crystal	symmetry	theory	static εr
CrRu3O6	Cc, #9	ML-r2SCANh	17.3